Machine-learning estimates for materials that may not exist.

Zr2Co3GeIr8 in #77 by ML-r2SCAN -> root-mean-square Fermi velocity 2.46 ×10⁵ m/s
Y8CuRh2 in C2/m by ML-r2SCAN (remark: probably metallic, and in good metals electrons carry most of the heat) -> glass limit of κ_lat 0.491 W/m·K